Neural-network predictions for possibly hypothetical materials (not first-principles results).

Task: estimate the ML-HSE06 result for the (100) surface of RbAuGeSe3 (space group P4/mbm) (from the bulk band edges).
Answer: E_vac − E_VBM 5.74 eV

Task: estimate the ML-r²SCAN with hybrid band edges result for the interface between a-Si0.9Ga0.1O1.67N0.19 and Si3Ge (remark: a learned potential made the glass; this method failed a lab check).
Answer: CBO (Si0.9Ga0.1O1.67N0.19 relative to Si3Ge) 2.83 eV

Task: estimate the ML-r²SCAN with HSE06 band edges result for the Pt2Ge/SiGe(110) interface (remark: this method failed a lab check).
Answer: barrier height ΦBn 0.84 eV

Task: estimate the ML-r²SCAN+rVV10 result for the (10-2) monoclinic CaGa(HAsO4)(AsO4)·2H2O surface (space group P2_1).
Answer: E_vac − E_VBM 7.20 eV

Q: What does ML-r²SCAN with HSE06 band edges give for Pt on CdS(0001) (remark: this method failed a lab check)?
A: The barrier height ΦBn is 0.53 eV.

Q: What does ML-r²SCAN+rVV10 give for monolayer SnSe2 on HfTe2?
A: The work of separation without relaxation is 0.22 J/m2.

Q: What does ML-HSE06 + spin-orbit coupling give for an In0.4375Ga0.5625As/In0.625Al0.125Ga0.25As0.375P0.625 heterostructure, strained to InAs (001) (remark: this method failed a lab check)?
A: The VBM of In0.4375Ga0.5625As relative to In0.625Al0.125Ga0.25As0.375P0.625 is 0.24 eV.

Task: estimate the ML-HSE06 + spin-orbit coupling result for a CdS/In0.625Al0.375P0.6875Sb0.3125 heterostructure, strained to GaAs (110) (remark: this method failed a lab check).
Answer: CBM of In0.625Al0.375P0.6875Sb0.3125 relative to CdS 0.59 eV

Task: estimate the ML-r2SCAN result for Sr2TiO4 (space group I4/mmm).
Answer: isotopically pure average lattice thermal conductivity at 300 K (r2SCAN, BTE) 6.0 W/(m·K)

Task: estimate the ML-HSE06 + spin-orbit coupling result for Al0.1875Ga0.8125P0.6875Sb0.3125/Al0.6875Ga0.3125As on GaAs(110) (remark: this method failed a lab check).
Answer: CBM of Al0.6875Ga0.3125As relative to Al0.1875Ga0.8125P0.6875Sb0.3125 -0.03 eV

Q: What does ML-r2SCAN give for triclinic Pd2Pt5B2 (space group P-1)?
A: The compression modulus is 216 GPa.

Task: estimate the ML-r2SCAN result for trigonal La2MgRuC (space group P-3m1).
Answer: estimated bandgap 0.00 eV

Q: What does ML-r2SCAN give for the (311) surface of Sc2NbFe5B2 (space group P4/mbm)?
A: The work function Φ is 3.83 eV.

Task: estimate the ML-r2SCAN result for monoclinic ErMo(BO3)2 (space group C2/c).
Answer: E_f -2.80 eV atom⁻¹

Task: estimate the ML model of a learned potential result for amorphous Si64Al36 oxynitride with 19% N.
Answer: ρ 2.59 g/cm^3

Q: What does ML-r²SCAN+rVV10 give for germanium-tellurium-sulfur glass (52 at.% Ge, 35 at.% Te and 13 at.% S) (remark: a learned potential made the glass)?
A: The formation energy per atom is 0.03 eV atom⁻¹.